ML-r2SCAN+rVV10 gives the neutral point defect Vac_Ge in ordered CdGe0.5Si0.5As2 [I-4] (germanium chemical potential at its upper limit) a formation enthalpy of 2.15 eV.
ML-r2SCAN+rVV10 predicts that ThAsSe [P4/nmm] has a Drude plasma frequency of 4.92 eV.